In place of calculations or measurements, all entries below give a machine-learned model's estimate of what the named method would yield. Some random noise has been added.

We consider the Ti–Fe complex (Ti(Si)–Feᵢ) in β-trisilicon tetranitride (P6₃/m), for which the ML-HSE06 hybrid DFT binding energy Eb (> 0 is attractive) for neutral defects is 1.51 eV.
For an interstitial vanadium atom complexed with an interstitial S atom in zinc-blende Si0.5Ge0.5 (compositionally ordered alloy), the ML-HSE06 hybrid DFT binding energy (positive if they attract) (between neutral defects) is 1.0 eV.
Going by ML-HSE06 hybrid DFT, the pair binding energy (> 0 is attractive) for neutral pair from neutral constituents for the complex formed by interstitial Hf and interstitial C in quartz (SiO2) (P3221) should be 4.1 eV.
Going by ML-HSE06 hybrid DFT, the Eb (neutral pair from neutral constituents, positive means attraction) for the Mo_Al-Cl_O complex in θ-Al2O3 should be about 0.5 eV.
The table lists the ML-HSE06 hybrid DFT overall binding energy for a complex of one vacancy and three Se and one Be on adjoining lattice sites in diamond-cubic germanium (#227) (remark: all defects neutral) as about 7.4 eV.
Modelling Si containing the Fe interstitial attached to a vacant site bordered by three Be in substitutional positions with ML-HSE06 hybrid DFT, one finds that the sequential binding energy (energy with which the preformed neutral cluster holds one further neutral interstitial) is 2.4 eV.
ML-HSE06 hybrid DFT predicts the binding energy (energy released on pairing) for neutral defects for an In-for-Sr substitution next to Zr in an interstitial position in tetragonal O3SrTi (I4/mcm, tetragonal) to be about 3.4 eV.
Note that the ML-r2SCAN meta-GGA minimum segregation energy (interface minus semiconductor interior, at the most favourable site) for one Nb atom in an interstitial position at an interface site in the Ni<sub>3</sub>Ge (Cu3Au type)/Si(001) stack (remark: an idealized interface) is -1.44 eV.
Turning to one Ag atom in an interstitial position bound to the vacancy-dopant cluster GaV in silicon-I, the ML-HSE06 hybrid DFT capture energy (drop in energy on adding one neutral interstitial to the neutral cluster) amounts to 4.5 eV.
Note on a tantalum–strontium defect pair (Taᵢ–Sr_{Ge}) in Ge (germanium): binding energy (energy cost of separating the pair) for neutral pair from neutral constituents with ML-HSE06 hybrid DFT is 2.3 eV.
ML-r²SCAN+rVV10 | Y(0001) bonded to Ta-terminated Ta<sub>2</sub>B(001) with a sheet density of 1.3e15 H atoms per cm² in between (remark: this method has passed no lab check, and failed one on pairs that react) | work of adhesion (energy per area to part the interface into relaxed surfaces, leaving the impurity where the energy is lower) | 2.1 J/m^2
